Surrogate-model predictions

P6₃/mmc Ru(101̄1)/R3̄m PdCoO₂(0001) interface by ML-predicted r2SCAN+rVV10 => work of separation 5.54 J/m²
I4/mcm Hf₂Si(101)/Fm3̄m LiI(100) interface by ML-predicted r2SCAN+rVV10 (remark: this method failed a lab check: work of separation) => work of separation 0.86 J/m²
Fm-3m Cu(111) on Cmcm SrSn(010) by ML-predicted r2SCAN+rVV10 => work of separation 1.46 J/m²
I-42d AgInSe2(101) on F-43m HfPdSn(110) by ML-predicted r2SCAN+rVV10 => work of separation 1.74 J/m²